These calculated values have been blurred a little, so none is exact

- monoclinic HfO2, substitutional Ba on the Hf site paired with substitutional Sc on the Hf site at nearest-neighbour distance: approximate HSE06 binding energy (Fermi level at mid-gap) -0.3 eV
- In0.5Ga0.5As, with In and Ga in alternate (001) planes (the real alloy is mostly random), Si substituting for In paired with the Ga monovacancy at nearest-neighbour distance: approximate HSE06 (remark: Si_In–v_Ga(0) may not be converged; Si_In–v_Ga can rearrange into a lower defect; v_Ga can rearrange into a lower defect) binding energy in the neutral charge state 0.91 eV
- alpha-quartz SiO2 (P3221), O at an interstitial site immediately neighbouring substitutional Zr on the Si site: approximate HSE06 energy gain upon Zr_Si(0) + O_i(-1) → Zr_Si–O_i(-1) 1 eV
- 4H-SiC, Ga on Si's site next to Si on C's site: approximate HSE06 (remark: Ga_Si–Si_C(+5) can rearrange into a lower defect; Ga_Si–Si_C(+5) may not be converged; Ga_Si–Si_C can rearrange into a lower defect) binding energy at E_F = the valence band's top 1.45 eV